At the ML-r²SCAN with HSE06 band edges level, YCu2 on Si(110) (remark: this method failed a lab check) shows a hole barrier of 0.70 eV.
According to ML-r²SCAN with HSE06 band edges, the interface between tantalum disilicide and zinc sulfide (001) (remark: this method failed a lab check) has a hole barrier of 2.11 eV.
At the ML-r²SCAN with HSE06 band edges level, TaPd3 on O-terminated diamond(111) (remark: this method failed a lab check) shows a hole barrier of 1.86 eV.
At the ML-r²SCAN with HSE06 band edges level, the interface between PdCu3 and InAlP2(110) (remark: this method failed a lab check) shows a hole barrier of 1.08 eV.
According to ML-r²SCAN with HSE06 band edges, the interface between zirconium nitride and SiGe(100) (remark: this method failed a lab check) has a hole barrier of 0.30 eV.
According to ML-r²SCAN with HSE06 band edges, the interface between copper dialuminide and Ga2AsP(001) (remark: this method failed a lab check) has a hole barrier of 0.77 eV.
At the ML-r²SCAN with HSE06 band edges level, the interface between purple plague and β-Ga2O3(-201) (remark: this method failed a lab check) shows a hole barrier of 4.42 eV.
According to ML-r²SCAN with HSE06 band edges, the interface between La2Sn5 and diamond(110) (remark: this method failed a lab check) has a hole barrier of 1.20 eV.